Surrogate-model predictions for real and hypothetical materials (not simulated directly).

Calculations on Ba2Mn7Sb (space group P-4m2) with ML-r2SCAN+rVV10 yield a shear modulus of 24.8 GPa.

Calculations on Ba2CaZn2HgO6 (space group P4/mmm) with ML-r2SCAN and HSE06 yield a static dielectric constant ε_0 of 15.4.

Calculations on Ta0.77P0.23O2.5 glass with ML-r²SCAN (remark: a learned potential made the glass) yield a DC dielectric constant of 14.6.

Calculations on 4H-SiC covered by a-B0.9Mg0.1O1.45 with ML-r2SCAN with hybrid band edges (remark: a learned potential made the glass; this method failed a lab check) yield a conduction-band offset ΔE_c (B0.9Mg0.1O1.45 relative to 4H-SiC) of 3.31 eV.

Calculations on Zr replacing Hg in Hg4SiO4 (space group P-42_1c) with ML-HSE (remark: further charges may be stable) yield a transition level ε(1+/0) measured from the VBM of 1.90 eV.

Calculations on the junction between β-(InxGa1−x)2O3 (x = 0.125) and β-AlInxGa1−xO3 (x = 0.25) on a (−201) β-Ga2O3 substrate with an ML model of a dielectric-dependent hybrid with spin–orbit coupling (remark: this method failed a lab check) yield a hole barrier from β-In0.25Ga1.75O3 into β-AlIn0.25Ga0.75O3 of 0.20 eV.

Calculations on Pm-3m ZrRu(111) on Fm-3m TiN(100) with ML-r2SCAN+rVV10 (remark: this method failed a lab check) yield a work of separation W_sep of 3.05 J m-2.

With ML-HSE, we obtain for a (010)-oriented ordered CaTe0.25Se0.75 surface (space group Cmmm) (from the bulk band edges) an IP of 4.90 eV.

With ML-r2SCAN+rVV10 with HSE06 band edges, we obtain for a molybdenum(110) contact to tin disulfide monolayer (remark: this method failed a lab check) an electron Schottky barrier of 0.98 eV.

Calculations on a (150)-oriented silicon dioxide surface (space group C222_1) (from the bulk band edges) with ML-HSE yield an IP of 10.39 eV.

With ML-r2SCAN+rVV10 with HSE06 band edges, we obtain for a purple plague (111) contact to WSSe monolayer (Se side down) (remark: this method failed a lab check) an electron Schottky barrier of 0.86 eV.

Calculations on a (100)-oriented SrMgZn5Cd6Se13 surface (space group Cm) with ML-r²SCAN yield a surface formation energy of 0.39 J m-2.

With ML-r2SCAN with HSE06 band edges, we obtain for O replacing N in YWN3 (space group C2/c) (remark: further charges may be stable) a transition level ε(1+/0) measured from the VBM of 2.78 eV.

With ML-r2SCAN+rVV10 with HSE06 band edges, we obtain for an orthorhombic zinc monoantimonide (001)/hexagonal InGaO3(11-20) stack a hole barrier from ZnSb into InGaO3 of 3.20 eV.

With ML-r2SCAN+rVV10, we obtain for a (311)-oriented Na2PbBr4 surface (space group Cmmm) a surface formation energy of 0.24 J m-2.

Calculations on NdNiOsO6 (space group P312) with ML-r2SCAN+U yield a m_h* of 5.8 m0.

Calculations on ordered Cd0.4Zn0.6S (space group C2) with ML-r2SCAN+rVV10 yield a formation energy of -0.89 eV/atom.

With ML-r2SCAN on a learned potential's paths, we obtain for migration of the Mg vacancy in MgCaO2 (space group Cmcm) (ion charge: 2, path: the easiest) an activation energy for migration of 1.34 eV.

Calculations on Sc7TiW12O48 (space group P1) with ML-r²SCAN yield an incompressibility of 33.6 GPa.

Calculations on the interface between cadmium(0001) and BaO-terminated barium titanate (001) with ML-r2SCAN+rVV10 with HSE06 band edges yield an electron Schottky barrier of 1.35 eV.

Calculations on amorphous Ta52Bi26Al22 oxide with ML-r2SCAN+rVV10 (remark: a learned potential made the glass) yield a modulus of elasticity of 81 GPa.

With ML-r2SCAN with hybrid band edges, we obtain for InGaAs2 covered by a-As0.7Ti0.3O2.35 (remark: a learned potential made the glass; this method failed a lab check) a conduction-band offset ΔE_c (As0.7Ti0.3O2.35 relative to InGaAs2) of 1.97 eV.

Calculations on KHg(NO3)Cl2 (space group P6_3/mmc) with ML-r2SCAN+rVV10, averaged at 300 K yield an average hole effective mass of 13.9 m0.

With ML-r2SCAN+rVV10, we obtain for Si0.46Al0.4Sc0.14OxNy glass (N/(N+O) = 0.07) (remark: a learned potential made the glass) a per-atom formation energy of -3.00 eV/atom.